Estimated by a model fitted to DFT

* RbDyO2 (10-14) grown on RbSmO2 (10-14): ML-predicted r2SCAN+rVV10 work of separation 1.5 J/m²
* RbPrSe2 (10-11) grown on Ca2GeO4 (100): ML-predicted r2SCAN+rVV10 work of separation 0.7 J/m²
* Ir (100) grown on MgGeAs2 (110): ML-predicted r2SCAN+rVV10 (remark: this method failed a lab check: work of separation) work of separation 3.8 J/m²
* SrMg (100) grown on HfC (100): ML-predicted r2SCAN+rVV10 work of separation 1.7 J/m²
* SiGe (110) grown on KZnF3 (110): ML-predicted r2SCAN+rVV10 work of separation 1.4 J/m²
* ZnGeN2 (100) grown on MgCN2 (01-12): ML-predicted r2SCAN+rVV10 work of separation 1.6 J/m²
* Pd3Sn (111) grown on SrMg2Bi2 (0001): ML-predicted r2SCAN+rVV10 (remark: this method failed a lab check: work of separation) work of separation 1.4 J/m²
* I41/amd WB(112) on R-3m RbLaS2(10-14): ML-predicted r2SCAN+rVV10 (remark: this method failed a lab check: work of separation) work of separation 1.2 J/m²